Surrogate-model predictions

When W₅Si₃(110)/Zr(10-10) is calculated with ML-predicted r2SCAN+rVV10, the work of separation is 4.39 J/m². When RbTmO₂(0001)/rhombohedral InSe(0001) is calculated with ML-predicted r2SCAN+rVV10, the work of separation is 0.28 J/m². We ran ML-predicted r2SCAN+rVV10 on an Al(111)/SrMoO₄(112) stack (remark: this method failed a lab check: a work of adhesion's change between two substrates) and found that its work of separation is 0.7 J/m². When LaMg₃(110)/La₂Hf₂O₇(110) is calculated with ML-predicted r2SCAN+rVV10 (remark: this method failed a lab check: work of separation), the work of separation is 0.93 J/m². When Fm-3m Rb2TeCl6(111) on P-62m CaAgAs(10-10) is calculated with ML-predicted r2SCAN+rVV10, the work of separation is 0.97 J/m². We ran ML-predicted r2SCAN+rVV10 on WS₂(0001)/RbSmS₂(0001) and found that its work of separation is 0.21 J/m². When Rb₂PbCl₆(110)/RuIn₃(101) is calculated with ML-predicted r2SCAN+rVV10, the work of separation is 1.4 J/m². We ran ML-predicted r2SCAN+rVV10 on Fm-3m Pd(110) on P63/mmc Ti2AlN(10-10) and found that its work of separation is 3.66 J/m². When K₂SnCl₆(110)/LaVO₄(001) is calculated with ML-predicted r2SCAN+rVV10, the work of separation is 0.31 J/m². When Hf(0001) on MoSi2(110) (molybdenum disilicide structure) is calculated with ML-predicted r2SCAN+rVV10 (remark: this method has passed no lab check, and failed one on pairs that react), the work of separation is 4.34 J/m². We ran ML-predicted r2SCAN+rVV10 on Cmcm ZrSi(010) on P-3m1 ZrS2(0001) (remark: this method failed a lab check: work of separation) and found that its work of separation is 0.37 J/m². We ran ML-predicted r2SCAN+rVV10 on CaGeN₂(110)/KBr(100) and found that its work of separation is 0.36 J/m². When P6/mmm YCu5(0001) on Im-3m Ra(110) is calculated with ML-predicted r2SCAN+rVV10, the work of separation is 1.65 J/m². When NdCd(111)/In(110) is calculated with ML-predicted r2SCAN+rVV10, the work of separation is 1.92 J/m². When Pnma Pd3B(010) on Fd-3m ScNi2(111) is calculated with ML-predicted r2SCAN+rVV10, the work of separation is 3.68 J/m². When CaI₂(0001)/trigonal La₂O₃(0001) is calculated with ML-predicted r2SCAN+rVV10, the work of separation is 0.23 J/m². When KYS₂(0001)/InP(111)B is calculated with ML-predicted r2SCAN+rVV10, the work of separation is 0.65 J/m². When TiS₃(10-1)/HgI₂(001) is calculated with ML-predicted r2SCAN+rVV10, the work of separation is 0.23 J/m². When hexagonal CdS(11-20)/AgScO₂(11-20) is calculated with ML-predicted r2SCAN+rVV10, the work of separation is 0.67 J/m². When Fm-3m Ac(111) on P42/nmc Nb4O5(201) is calculated with ML-predicted r2SCAN+rVV10, the work of separation is 2.06 J/m². When VN(100)/TiSi₂(010) [Cmcm] is calculated with ML-predicted r2SCAN+rVV10, the work of separation is 2.29 J/m². When Mo(110)/KZnF₃(110) is calculated with ML-predicted r2SCAN+rVV10 (remark: this method failed a lab check: work of separation), the work of separation is 1.3 J/m². When Al(110)/MoB(001) is calculated with ML-predicted r2SCAN+rVV10, the work of separation is 2.89 J/m². We ran ML-predicted r2SCAN+rVV10 on a Hf(0001)/Ti-terminated Ti₃SiC₂(0001) stack (remark: this method has passed no lab check, and failed one on pairs that react) and found that its work of separation is 4.08 J/m². We ran ML-predicted r2SCAN+rVV10 on t-ZrO₂(101)/PtS(100) and found that its work of separation is 1.01 J/m². When a CuPd(110)/W-terminated W₂B(001) stack is calculated with ML-predicted r2SCAN+rVV10 (remark: this method has passed no lab check, and failed one on pairs that react), the work of separation is 4.85 J/m². We ran ML-predicted r2SCAN+rVV10 on Ho(0001)/rhombohedral Al₂O₃(0001) (remark: this method failed a lab check: work of separation) and found that its work of separation is 2.11 J/m². We ran ML-predicted r2SCAN+rVV10 on YCu₅(11-21)/ScB₂(0001) and found that its work of separation is 4.56 J/m². When CuAl₂(110)/CrB(010) is calculated with ML-predicted r2SCAN+rVV10, the work of separation is 4.41 J/m². We ran ML-predicted r2SCAN+rVV10 on Im-3m Nb(100) on R32 Ni3Se2(10-11) and found that its work of separation is 3.27 J/m². We ran ML-predicted r2SCAN+rVV10 on CrSBr(001)/BAs(110) and found that its work of separation is 0.31 J/m². When a Pb(111)/W-terminated WC(0001) stack is calculated with ML-predicted r2SCAN+rVV10 (remark: this method has passed no lab check, and failed one on pairs that react), the work of separation is 2.6 J/m².